Estimates only: a machine-learned model predicted what each named method would give, and no value below is a calculation or measurement. Some random noise has been added.

The short answer is that the ML-HSE06 binding energy for a pair of adjacent defects in SiGe, ordered as zinc blende (the real alloy is random) comprising Pd at an interstitial site and one Ru atom in an interstitial position (remark: all defects neutral) is 0.7 eV.
ML-HSE06 puts the neutral-state binding energy for vanadium at an interstitial site and a substitutional N atom in adjacent positions in the germanium lattice at 3.6 eV.
Property: interfacial work of separation; system: Pd2Si(0001) (Fe2P structure) coated with Cu(111), with 9.7e14 H atoms per square centimetre at the boundary (remark: not checked against measurements); ML-r2SCAN value: 1.70 J/m².
The ML-r2SCAN energy of segregation (dopant at the optimal interface site minus dopant in the semiconductor) for the Zn_i defect at the interface of amorphous Ta0.9Nb0.1O2.5 on Si(001) (remark: an idealized interface; a learned potential made the glass) is about -0.91 eV.
The ML-r2SCAN functional places the impurity-modified work of separation for Pb(111) on Ti-ended Mn5Si3-type Ti5Si3(10-11) with H impurities at 6.6e14 cm⁻² where the two meet (remark: not checked against measurements) at 0.80 J/m2.
The short answer is that the ML-HSE06 neutral-state binding energy for interstitial Pt directly beside one La atom in place of a host Be atom in wurtzite BeO is 2.2 eV.
At the ML-r2SCAN level, the segregation energy per dopant atom for one Sc atom in an interstitial position at the interface of Si(001) with an overlayer of HfB2 (AlB2 type) (remark: an idealized interface) is about -0.27 eV.
The ML-HSE06 prediction for the interstitial trapping energy of Cu at an interstitial site attached to a cluster of three N substituted next to a vacancy in Si (remark: all defects neutral) is 2.26 eV.
Modelling a defect pair in Si3N4 (P63/m) with one vanadium atom in an interstitial position next to the Pt_Si substitutional defect with ML-HSE06, one finds that the pair dissociation energy (energy needed to split the neutral pair into isolated neutral defects) is 5.63 eV.
Within the ML-HSE06 approximation, the pair stabilization energy (energy saved by combining two neutral defects into a neutral complex) for the 1NN complex of substitutional Br on the S site with one Si atom in place of a host S atom in monolayer WS2 takes the value 1.8 eV.
For substitutional H on the As site in the first coordination shell of Ga substituting for B in BAs (F-43m), ML-HSE06 gives the association energy (energy released on pairing, with all species neutral) as 1.5 eV.
Going by ML-r2SCAN, the interfacial segregation energy (energy at the preferred interface site, taking the semiconductor interior as zero) for the Mg_Si substitutional defect at the boundary between SiGe(110) and a film of Hf4CuSi4 (remark: an idealized interface) should be -2.8 eV.
With exchange and correlation described by ML-r2SCAN, the relaxed adhesion energy (work per area to split the interface, minimized over which surface keeps the impurity) for the Ga(010)/bixbyite-type Y2O3(110) junction incorporating 5.1e14 atoms/cm² of S (remark: not checked against measurements) is 1.19 J/m2.
The interface segregation energy (lowest-energy interface site minus semiconductor bulk site) for an interstitial Ag atom at the buried interface of amorphous AlLaO3-covered Ge(001) (remark: an idealized interface; a learned potential made the glass), according to ML-r2SCAN, is -1.55 eV.
Evaluating the segregation energy per atom (most stable interface position minus a position inside the semiconductor) for Hf3Ge2 on Si(001) with a substitutional C atom at the interface (remark: an idealized interface) with ML-r2SCAN gives -0.83 eV.
